Machine-learning estimates for materials that may not exist:

We ran ML-r2SCAN on Hf3GeN (Cmcm) and found that its unscreened plasma frequency is 3.6 eV.

When the (01-18) surface of MgSnS2 (R-3m) (from the bulk band edges) is calculated with ML-HSE06, the VBM depth below vacuum is 4.3 eV.

We ran ML-r2SCAN on a-Zr0.6Na0.4Ox (remark: a learned potential made the glass) and found that its static dielectric constant ε0 is 17.

We ran ML-r²SCANh on AlAgSi2As4 (I-4, tetragonal) (remark: without LO-TO splitting) and found that its ω_max(Γ) is 416 cm^-1.

We ran ML-r²SCAN+rVV10 on a-Ge0.69Te0.23La0.08Ox (remark: a learned potential made the glass) and found that its E is 53 GPa.

We ran ML-r2SCAN on CeSeBr (P4/nmm, tetragonal) and found that its enthalpy of formation is -2.3 eV/atom.

When Pt3Hg2P (Cm, monoclinic) is calculated with ML-r2SCAN, the estimated VBM–CBM gap is 0.0 eV.

We ran ML-r²SCAN and r²SCAN+rVV10 on Ba10Ge5S14O6 (Pc) and found that its static dielectric constant is 12.

When SrAc2S4 (I-42d) is calculated with ML-r2SCAN (remark: without LO-TO splitting), the ω_max(Γ) is 262 cm^-1.

When In2FeBO6 (R3, rhombohedral) is calculated with ML-r²SCAN+U and HSE06, the ε∞ is 4.3.

We ran ML-r²SCAN+rVV10 on amorphous As14Mg9Ge10Te67 (remark: a learned potential made the glass) and found that its gravimetric density is 5.3 g/cc.

We ran ML-r2SCAN on a dilute Se dopant in Ag (elemental silver) (P63/mmc, hexagonal) and found that its dissolution energy from the elemental solute is 0.1 eV.

When Ni6InPb (P4/mmm) is calculated with ML-r2SCAN, the electrical resistivity at 300 K is 21 micro-ohm cm.

We ran ML-r²SCAN+rVV10 with HSE06 band edges on Sn(101) on a SrTa2O6(100) substrate (remark: this method failed a lab check) and found that its n-type SBH is 0.3 eV.

When CIrPdAl (P3m1) is calculated with ML-r2SCAN, the estimated VBM–CBM gap is 0.0 eV.

We ran ML-optB86b-vdW on Y3Nb2CSe2S3 (P-6m2) and found that its enthalpy of formation is -1.6 eV/atom.